Surrogate-model predictions

Within ML-DFT-r2SCAN, Sc10Cu2Ag15Pt3 in Pmm2, No. 25 is found to have a ρ × λ (best axis) of 13.1 ×10⁻¹⁶ Ω m².
Within ML-DFT-r2SCAN, La2PdNi3Zn4 in Immm, No. 71 is found to have a ρ × λ (best axis) of 12.8 ×10⁻¹⁶ Ω m².
Ba4Co4Ga in C2/m, No. 12 was studied in ML-DFT-r2SCAN, where its ρ × λ (best axis) equals 31.2 ×10⁻¹⁶ Ω m².
ZrV5Al6 in Immm, No. 71 was studied in ML-DFT-r2SCAN, where its ρ × λ (best axis) equals 18.5 ×10⁻¹⁶ Ω m².
Sr2Zn3Sn in Cm, No. 8 was studied in ML-DFT-r2SCAN, where its ρ × λ (best axis) equals 22.6 ×10⁻¹⁶ Ω m².
Within ML-DFT-r2SCAN, Y6Sc2Mg in P42/mnm is found to have a ρ × λ (best axis) of 27.3 ×10⁻¹⁶ Ω m².
TiZrAsSb in P-6m2, No. 187 was studied in ML-r2SCAN+rVV10, where its ρ × λ (best axis) equals 29.9 ×10⁻¹⁶ Ω m².
Within ML-DFT-r2SCAN, Ti2CPt3 in P4/mmm, No. 123 is found to have a ρ × λ (best axis) of 8.1 ×10⁻¹⁶ Ω m².